Estimated by a model fitted to DFT

cubic scandium oxide in Ia-3, No. 206, complex formed by carbon incorporated on the scandium sublattice and interstitial vanadium; ML-predicted hybrid DFT (HSE06) (remark: shallow levels aren't counted); (4-/3-) CTL above the VBM 5.28 eV
HfO2 in Pca21, N on O's site next to S on O's site; ML-estimated hybrid DFT (HSE06) (remark: shallow levels aren't counted); (3-/-) CTL above the VBM 5.99 eV
cubic diamond (carbon), complex formed by a carbon vacancy and interstitial potassium (V_C–K_i); surrogate hybrid DFT (HSE06) (remark: shallow levels aren't counted); (0/+) CTL above the VBM 0.91 eV
cubic indium phosphide in F-43m, No. 216, complex formed by lithium incorporated on the indium sublattice and interstitial fluorine (Li_In–F_i); ML-predicted hybrid DFT (HSE06) (remark: shallow levels aren't counted); (3-/2-) CTL above the VBM 1.25 eV
2H-tungsten diselenide, complex formed by fluorine incorporated on the selenium sublattice and nitrogen incorporated on the selenium sublattice (FSe–NSe); ML-estimated hybrid DFT (HSE06) (remark: shallow levels aren't counted); acceptor ionization energy (-/0) 1.26 eV
hexagonal germanium dioxide, complex formed by silver incorporated on the germanium sublattice and gallium incorporated on the germanium sublattice (AgGe–GaGe); surrogate hybrid DFT (HSE06) (remark: shallow levels aren't counted); (4-/3-) CTL above the VBM 4.49 eV
HfZrO4 in Pc, Be on Hf's site next to Ge on Zr's site, an ordered alloy; ML-hybrid DFT (HSE06) (remark: shallow levels aren't counted); (4-/2-) CTL above the VBM 4.42 eV
monoclinic zirconia in P2_1/c, No. 14, complex formed by aluminum incorporated on the zirconium sublattice and silicon incorporated on the zirconium sublattice (AlZr–SiZr); ML-estimated hybrid DFT (HSE06) (remark: shallow levels aren't counted); acceptor ionization energy (-/0) 1.01 eV
β-silicon nitride, complex formed by sodium incorporated on the silicon sublattice and interstitial hydrogen (Na_Si–H_i); ML-predicted hybrid DFT (HSE06) (remark: shallow levels aren't counted); (0/+) CTL above the VBM 0.41 eV
periclase (magnesium oxide), complex formed by germanium incorporated on the magnesium sublattice and hafnium incorporated on the magnesium sublattice (GeMg–HfMg); estimated hybrid DFT (HSE06) (remark: shallow levels aren't counted); (2-/-) CTL above the VBM 6.1 eV
w-aluminum nitride, complex formed by iron incorporated on the aluminum sublattice and lithium incorporated on the aluminum sublattice (FeAl–LiAl); ML-hybrid DFT (HSE06) (remark: shallow levels aren't counted); (3-/2-) CTL above the VBM 4.64 eV
α-quartz silica, complex formed by aluminum incorporated on the silicon sublattice and nitrogen incorporated on the oxygen sublattice (AlSi–NO); surrogate hybrid DFT (HSE06) (remark: shallow levels aren't counted); (0/+) CTL above the VBM 1.7 eV